Estimates, from a fitted model

Yes — the room-temperature ML-estimated enthalpy of formation of Br11Cd2Cs5Zn is -1.6 eV/at..
Property summary for Ag4Pd7As6: ML-estimated Debye temperature θ_D, 185 K.
In contrast, Ag4TeO5 (space group P-1) has an ML-estimated index of refraction of 2.55.
In LaLiO8Te2 (#88), ML-estimated thermal expansion coefficient α is 9.8 10⁻⁶/K.
Moreover, NaAg3(IrO3)2 has an ML-estimated highest phonon frequency of 635 cm⁻¹.
AlNb2Sn, ML-estimated Debye temperature Θ_D: 240 kelvin (RT)
Property summary for Na3.6Li0.4IrRuO6: ML-estimated high-frequency dielectric constant, 7.5.
A: ordered ZnS0.25Se0.5Te0.25 [#121] has an ML-estimated fundamental gap of 2.5 electron-volts.
Panel (b): MnSi2, room-temperature ML-estimated θ_D 673 kelvins.
// GaP0.6Sb0.4: ML-estimated bandgap is 1.52 eV
H1.6F0.4, ML-estimated band gap energy: 11.60 eV (RT)
"Ce7Pt3","ML-estimated Debye temperature Θ_D","220 K"
Lab notebook, p. 12: Al4Hf3O12 (space group P-1), ML-estimated band gap E_g = 6.2 eV
The ML-estimated surface electron affinity characteristic of Yb6NiO10 is 2.9 eV.
Students should remember that O2Ti0.99V0.01 has an ML-estimated bulk modulus B of 195 GPa.
Eu9GeHf4O15; ML-estimated refractive index; 2.30